Rough figures, taken from calculations and perturbed at random

formula & space group & case & theory & remark & result \\
\hline
β-Ga2O3 & - & 1NN complex of one Zn atom in place of a host Ga atom with an interstitial Ga atom & approximate HSE06 & - & binding energy evaluated at the conduction band's bottom 0.9 eV \\
low quartz (SiO2) & - & S_O-Li_i complex & approximate HSE06 & the host may rearrange around S_O–Li_i(0) & binding energy (positive if they attract) (between neutral defects) 0.21 eV \\
rutile TiO2 & - & Ti vacancy & approximate HSE06 & sensitive to the host's soft mode; the host may rearrange around v_Ti(0) & transition level above valence band (0/-4) 0.87 eV \\
HfO2 & Pca21 & B_int [-1], polar orthorhombic & approximate r2SCAN & - & migration barrier (along [1 0 0]) 0.86 eV \\
In0.5Ga0.5As, with In and Ga in alternate (001) planes (the real alloy is mostly random) & - & Zn at a site normally held by Ga as a nearest neighbour of H at an interstitial site & approximate HSE06 & - & binding energy, neutral complex from neutral partners 1.24 eV \\
ZnTe & F-43m & In interstitial in the +1 charge state, zinc-blende & approximate HSE06 & The lowest form's or the saddle's largest moves, in the smaller cell and then in HSE06, add up to over 0.8 Å, so HSE06's value is less sure & migration barrier (in all three dimensions) 0.75 eV \\
Hf0.5Zr0.5O2 in hafnia's polar orthorhombic form, with Hf and Zr in alternate (001) planes & - & Sr_Hf substitutional defect as a nearest neighbour of Ga on the Hf sublattice & approximate HSE06 & the host may rearrange around Ga_Hf–Sr_Hf(-1) & binding energy (positive if they attract) (Ga_Hf(-1) + Sr_Hf(0) → Ga_Hf–Sr_Hf(-1)) 1.23 eV \\
GaSb-I & - & Zn on Ga's site next to a vacancy of Ga & approximate HSE06 & the host may rearrange around Zn_Ga–v_Ga(0) & transition level above valence band (0/-2) 0.68 eV \\
WS2 & P63/mmc & +1 state of the Na interstitial, bulk 2H & approximate r2SCAN & r2SCAN's barrier changed by -0.16 eV from the smaller supercell to the larger, so it may not be converged in the cell's size & hopping barrier for long-range diffusion (within the (0 0 1) plane) 1.16 eV \\
4H-SiC & - & Be on Si's site next to Ga on Si's site & approximate HSE06 & - & E_C − ε(0/-1) 2.77 eV \\
α-Al2O3 & - & Zr occupying one Al site and Ca at a site normally held by Al side by side & approximate HSE06 & - & binding energy for Ca_Al(-1) + Zr_Al(0) → Ca_Al–Zr_Al(-1) 0.1 eV \\
Sc2O3 & - & mobile interstitial S in charge state -2, bixbyite & approximate HSE06 & In r2SCAN a form with the displaced host atom further from the guest, or the host further rearranged, lies up to 1.1 eV below the lowest compact form & migration enthalpy (in all three dimensions) 1.58 eV \\
wurtzite AlN & - & Ga_Al-V_N complex & approximate HSE06 & - & defect-pair binding energy for Ga_Al(0) + v_N(+1) → Ga_Al–v_N(+1) 0.03 eV \\
MgO & Fm-3m & vacancy left by a missing Mg atom with the Mg vacancy as its nearest neighbour & approximate HSE06 & the host may rearrange around v_Mg–v_Mg(+1); a lower state of v_Mg–v_Mg(+1) may be missing; v_Mg–v_Mg(0) can rearrange into a lower defect; the host may rearrange around v_Mg–v_Mg(0) & transition level above valence band (+1/0) 0.26 eV \\
quartz-type GeO2 & - & P on Ge's site next to P on Ge's site & approximate HSE06 & - & pair binding energy (P_Ge(+1) + P_Ge(+1) → P_Ge–P_Ge(+2)) -1.24 eV \\
monoclinic ZrO2 & P21/c & nearest-neighbour pair of Sc on the Zr sublattice and one Ti atom in place of a host Zr atom & approximate HSE06 & - & binding energy (positive if they attract) (between neutral defects) -0.29 eV \\